Estimates, from a fitted model

# ML-estimated coefficient of thermal conductivity [W/(m K)]; ML-estimated bulk modulus [GPa]; ML-estimated shear modulus μ [gigapascals]
CsAg5O3 | 0.81, 41.2, 11
Cd3Pd | 90, 86, 27
Sn2NiO5 | 11.3, 185, 80
RbScTe2 | 1.50, 31.4, 19
K2CeO3 | 3.35, 65, 33
CsLi2Cl3 | 0.89, 21.1, 11
Cd0.01Ga0.99Sb0.99Se0.01 | 16.4, 56, 32
Al0.25In0.75N | 23.3, 149, 71
P21/c NdH2SO5Cl | 1.39, 49.3, 21
Mn0.97Fe0.02Cu0.001Mg0.004CO3 | 4.62, 111, 47
AsH6ClO4 | 1.12, 16.9, 9
F-43m SHgDy | 12.8, 70, 33
Zn0.9Fe0.1Se | 4.14, 62, 26
Bi2NiO4 | 2.00, 66, 30
Sr24Si2Sn9Ge3C2 | 0.68, 35.4, 22
Ag2InAlSe4 | 0.60, 50.1, 16